Estimated by a model fitted to DFT

Within ML-estimated DFT-HSE06, a defect pair of substitutional Be on the Hf site and substitutional Re on the Hf site in monoclinic HfO2 (space group P21/c) (remark: shallow levels aren't counted) is found to have a transition level ε(0/-) measured from the VBM of 3.15 eV. A defect pair of antisite Hf on the Zr sublattice and substitutional Mg on the Zr site in HfZrO4 (space group Pc) (ordered mixed crystal) was studied in ML-predicted DFT-HSE06 (remark: shallow levels aren't counted), where its transition level ε(+/0) measured down from the CBM equals 4.82 eV. Within estimated DFT-r2SCAN, migration of the Ni_C–Vac_C pair in SiC (space group F-43m) (3C, charge state 0) is found to have a migration barrier of 4.97 eV. A defect pair of substitutional Li on the Al site and substitutional Ta on the Al site in α-Al2O3 was studied in surrogate DFT-HSE06 (remark: shallow levels aren't counted), where its transition level ε(2+/+) measured from the VBM equals 0.48 eV.